Machine-learning estimates, not calculations

When Fe migration by the vacancy mechanism in SiC in P63mc (4H, on C's site, paired with a vacancy of C, charge 0) is calculated with ML-estimated r2SCAN, the hopping barrier for long-range diffusion is 3.98 eV.
We ran ML-predicted r2SCAN on interstitial Sn diffusion in CaF2 in Fm-3m (fluorite-type, charge +2) and found that its migration enthalpy is 1.68 eV.
We ran estimated r2SCAN on Cr interstitial, q = +3 in Si3N4 in P63/m (β-phase) and found that its activation energy for migration is 0.51 eV.
When interstitial Hf in charge state +2 in LiTaO3 (rhombohedral) is calculated with surrogate r2SCAN, the migration barrier is 2.26 eV.